| crystal | symmetry | method | ionization energy [eV] |
|---|---|---|---|
| Li2MnO2 (112) | Immm | ML-r2SCAN | 2.95 |